Estimates, from a fitted model

# ML-estimated formation enthalpy per atom [eV/atom]; ML-estimated total thermal conductivity [W/(m K)]; ML-estimated Debye characteristic temperature [K]; ML-estimated Young's modulus [gigapascals]
Pd5CdO: -0.41, 39.7, 270, 140
Sr13Si4: -0.30, 0.84, 190, 25.5
Na3AlO3: -2.39, 3.05, 500, 80
potassium tetratitanate: -3.10, 2.81, 530, 146
Cd2Co: 0.09, 26.7, 240, 93
Cs3Ho2SbSe6: -1.54, 0.55, 160, 39.4
Ti5S4: -1.42, 6.3, 490, 159
Y0.2Al0.8N: -1.64, 5.2, 700, 229
Fe2HfSn: -0.30, 10.8, 370, 232
Cu2Ti: -0.11, 31.3, 370, 145
CdHCl: -0.62, 1.36, 180, 23.2
Cs13Si4: -0.03, 0.59, 80, 7.2
BaSm2O4: -3.56, 1.91, 360, 139
KTmO2: -3.14, 5.5, 400, 142
NbAl1.1Mo0.9: -0.33, 13.8, 440, 259
NiPd3: -0.04, 84, 310, 165